Calculated results with some random noise added

1. baddeleyite-type HfO2, nearest-neighbour pair of one Li atom in an interstitial position and a single S atom replacing O: approximate HSE06 (remark: S_O–Li_i(+7) may not be converged; S_O–Li_i(+5) may not be converged; the host may rearrange around S_O–Li_i(+7); a level of S_O–Li_i may be missing) +7/+5 level, VBM-referenced 0.31 eV
2. alpha-Al2O3 (R-3c), nearest-neighbour configuration of substitutional Hf on the Al site and the Al monovacancy: approximate HSE06 E(-2/-3) − E_VBM 7.49 eV